Machine-learning estimates for materials that may not exist (not first-principles results):

LiCdPO4 (space group Pnma) / an ML model of an optimally tuned hybrid with spin-orbit coupling / estimated band gap 6.75 eV
Sr9Y6Ga2Si10O39 (space group Ia-3d) / ML-DFT-HSE06 / estimated band gap 3.87 eV
ZnPtO3 (space group R-3) / ML-DFT-HSE06 / estimated band gap 3.33 eV
CaSn3Se4 (space group Pc) / ML-DD-r²SCANH with spin-orbit coupling / estimated band gap 0.78 eV
Li2CdTiO4 (space group I-4m2) / ML-G0W0 with spin-orbit coupling / estimated band gap 3.21 eV
Zn2Sn2Sb3P (space group C2) / ML-DFT-HSE06 / estimated band gap 0.59 eV
Ca2VSi2P3 (space group P63/mmc) / an ML model of an optimally tuned hybrid with spin-orbit coupling / estimated band gap 0.54 eV
CsLi2Np2Sb4O18 (space group P21) / ML-DFT-HSE06 / estimated band gap 2.99 eV
SrLaPS (space group R3) / ML-DFT-HSE06 / estimated band gap 1.67 eV
NaInAgSbS4 (space group C2) / ML-DFT-HSE06 / estimated band gap 1.72 eV
BaAuScSe3 (space group Cmcm) / ML-DFT-HSE06 / estimated band gap 1.59 eV
LiRhF6 (space group R-3) / ML-DD-RSH-CAM with spin-orbit coupling / estimated band gap 4.93 eV
Ba12SrHf4Mo4O35 (space group P-3m1) / ML-DFT-HSE06 / estimated band gap 2.38 eV
Ca6Co8Si9Ge3Au4 (space group R3m) / ML-DFT-HSE06 / estimated band gap 0.00 eV
Cs2Zn3O4 (space group C2/c) / ML-DFT-HSE06 / estimated band gap 3.33 eV
LiAlOS (space group Pmm2) / ML-DFT-HSE06 / estimated band gap 4.31 eV
GaPTeSe3 (space group P1) / ML-DFT-HSE06 / estimated band gap 1.69 eV
FrKMnCl4 (space group P21/m) / ML-DFT-HSE06 / estimated band gap 5.27 eV
Rb2Li12Se7 (space group C2/c) / ML-DFT-HSE06 / estimated band gap 3.66 eV
Cs4Rb9Zn3Te3F13 (space group I4/mmm) / ML-DFT-HSE06 / estimated band gap 2.81 eV
Li3PdRh3S8 (space group R-3m) / ML-DFT-HSE06 / estimated band gap 1.29 eV
La5Sc3Tl3Bi5O24 (space group P-3m1) / ML-DFT-HSE06 / estimated band gap 2.43 eV
Mo3O7(AsO4)F (space group P1) / ML-HSE06+D3 / estimated band gap 3.28 eV
HgMnHfSe4 (space group Imma) / ML-DFT-HSE06 / estimated band gap 0.57 eV
BaSrInTaO6 (space group C2/m) / ML-DFT-HSE06 / estimated band gap 5.79 eV
Ca3Sn7Te2Pb3Se11 (space group P3m1) / ML-G0W0 with spin-orbit coupling / estimated band gap 0.53 eV
K6Bi2Mg2HgSrO12 (space group P2) / ML-DFT-HSE06 / estimated band gap 2.34 eV
K5Pb3As3 (space group Pnma) / ML-DFT-HSE06 / estimated band gap 1.14 eV
SrCu2F8 (space group C2) / ML-GW (G0W0 from r²SCAN) / estimated band gap 3.68 eV
ScAsPbSeO3 (space group Cmc21) / ML-DD-r²SCANH with spin-orbit coupling / estimated band gap 2.52 eV
KLu5S8 (space group C2/m) / ML-DFT-HSE06 / estimated band gap 2.93 eV
Rh2PtGe2 (space group P4/mbm) / ML-DFT-HSE06 / estimated band gap 0.00 eV